According to ML-DFT (r2SCAN), TiNbCu (P4/nmm) has a B of 150 GPa.
At the ML-DFT (r2SCAN) level, Sc2Rh3Ag (Fddd) shows a B of 152 GPa.